# ML estimates for possibly hypothetical materials (not simulated directly)

- Na$_{3}$Mg$_{2}$WO$_{6}$ in C2/m, Ni in an interstitial position: an ML model of the study of a defect (r2SCAN, against HSE06's band edges) (remark: further charges may be stable) ΔE$_{f}$ of the defect at midgap under optimal growth conditions for its formation 3.16 eV
- In$_{0.25}$Al$_{0.375}$Ga$_{0.375}$P/Cd$_{x}$Mg$_{1-x}$S (x = 0.8125) heterojunction on GaAs(001): ML-HSE06 with spin–orbit coupling (remark: this method failed a lab check) valence band offset (In$_{0.25}$Al$_{0.375}$Ga$_{0.375}$P relative to Cd$_{0.8125}$Mg$_{0.1875}$S) 1.00 eV
- Ir in Fm$\bar{3}$m, Sb in dilute solid solution: ML-r²SCAN heat of solution with respect to the pure elemental solute 1.31 eV
- Al$_{8}$GaCu$_{24}$Sn in Imm2: ML-r²SCAN plasma energy 5.75 eV
- LiGaO$_{2}$(100) with an Ag(001) overlayer: ML-r2SCAN+rVV10 (remark: this method failed a lab check) ideal work of separation (W$_{sep}$) 1.29 J/m²
- TiO$_{2}$ in C2/m, O-site F: ML-DD-RSH-CAM (remark: further charges may be stable) donor level (0/+) above E$_{v}$ 4.41 eV
- KBeVO$_{4}$ in I$\bar{4}$: ML-r²SCAN hole effective mass m$_{p}$* 4.5 m0
- CsTiO(AsO$_{4}$) in C2/c, (110) surface plane, from the bulk band edges: ML-r²SCAN ionization potential (IP) 6.54 eV
- CrSe$_{4}$ in C2/c, neutral Se vacancy defect, under selenium-rich conditions: ML-r2SCAN+rVV10 E$_{f}$ 0.77 eV
- Te$_{2}$WO$_{6}$ in Imm2: ML-r2SCAN and r2SCAN+rVV10 low-frequency dielectric constant 23.2
- BeZnSn$_{2}$As$_{4}$ in I$\bar{4}$, Sn-site Al: ML-HSE (remark: further charges may be stable) acceptor level (-/0) above E$_{v}$ 0.01 eV
- Bi2Pd3S6 in P-3m1, (0001) surface: ML-r2SCAN+rVV10 ionization potential (IP) 5.70 eV
- stack with a mixed oxide of boron (75%) and magnesium (25%) between amorphous SiO$_{2}$ and amorphous HfO$_{2}$: ML-r²SCAN (remark: a learned potential made the glass; this method failed a lab check; the HfO2 is largely crystalline) change in threshold voltage -0.269 V
- Na$_{3}$Sr$_{11}$Ta$_{12}$Ge$_{6}$O$_{44}$ in Pn$\bar{3}$m: ML-r²SCAN predicted energy gap 0.00 eV
- Li$_{2}$HgHfSe$_{4}$ in P2$_{1}$: ML-r2SCAN+rVV10 predicted energy gap 1.83 eV
- (10$\bar{1}$2) W$_{4}$GeC$_{3}$ surface in P6$_{3}$/mmc: ML-r²SCAN surface energy γ 2.33 J/m²